Machine-learning estimates, not calculations

Task: estimate the ML-predicted r2SCAN+rVV10 result for a C15 ScNi2(111)/hexagonal WN(10-12) junction.
Answer: ideal work of separation 4.5 J/m2

Q: What does ML-predicted r2SCAN+rVV10 give for a cubic RbH(100)/orthorhombic CaTiO3(010) junction?
A: The ideal work of separation is 0.73 J/m2.

Q: What does ML-predicted r2SCAN+rVV10 give for Ni(001) on MgTiO3(0001) (ilmenite structure) (remark: this method failed a lab check: a work of adhesion's change between two substrates)?
A: The ideal work of separation is 0.98 J/m2.

Q: What does ML-predicted r2SCAN+rVV10 give for a tetragonal TaMoN(001)/tetragonal PtS(100) junction (remark: this method failed a lab check: work of separation)?
A: The ideal work of separation is 1.8 J/m2.